{"compound": "LaMnF6", "space_group": "Cmcm", "method": "ML-r2SCAN+U", "modulus of elasticity in shear [GPa]": 28.0}